Learned estimates of DFT results for real and hypothetical materials (not first-principles results)

Q: What does ML-r2SCAN meta-GGA give for cubic CaSc2O4 (calcium scandium oxide) [Fd-3m] (calculated at 300 K)?
A: The isotopically pure lattice thermal conductivity is 13.4 W/(m K).

Q: What does ML-r2SCAN meta-GGA give for TiP2O6F2 [Pc]?
A: The predicted band gap is 3.29 eV.

Q: What does ML-r2SCAN with HSE06 band edges give for N vacancy in Sr3Be4Si3RhC4N11 [P-1] (remark: further charges may be stable)?
A: The transition level above valence band (+1/0) is 2.00 eV.

Q: What does ML-r2SCAN+rVV10 give for ScAlTeO6 [P42nm]?
A: The energy of formation is -2.59 eV per atom.

Task: estimate the ML-DD-RSH-CAM result for Va_{Te} in cubic V3Sb2Te5 [I-43m] (remark: further charges may be stable).
Answer: transition level above valence band (+1/0) 0.49 eV

Q: What does ML-r2SCAN meta-GGA give for orthorhombic Si3O3N2 [Cmcm]?
A: The hole mass is 1.45 m_e.

Task: estimate the ML-r2SCAN+rVV10 with HSE06 band edges result for the orthorhombic InI(111)/tetragonal CuGaS2(101) heterojunction.
Answer: valence offset (film less substrate) 0.43 eV

Task: estimate the ML-HSE06 hybrid DFT result for V_{O}[0] in orthorhombic ZrO2 (zirconium(IV) oxide) [Pbca] (under oxygen-rich conditions).
Answer: defect formation energy 6.24 eV